ML-r2SCAN+U predicts that Bi1 O3 Y1 (#62) has a frequency of the highest phonon mode of 603 cm^-1.